Co(0001) on NbSi2(0001) (C40 type)
functional: ML-r2SCAN+rVV10
remark: this method failed a lab check
reversible work per unit area to separate the interface into two free surfaces: 4.51 J m⁻²

Cu2GeS3 [Cmc2_1]
functional: ML-DFT (r2SCAN)
electron effective mass: 0.208 m_e

InxGa1−xAs (x = 0.375)–In0.0625Al0.9375As0.5Sb0.5 heterointerface on InP(001)
functional: ML-HSE06+SOC
remark: this method failed a lab check
Ev(In0.375Ga0.625As) - Ev(In0.0625Al0.9375As0.5Sb0.5): 0.05 eV

Rb5PaSe5 [C2/m]
functional: ML-r2SCAN+rVV10
estimated band gap Eg: 1.66 eV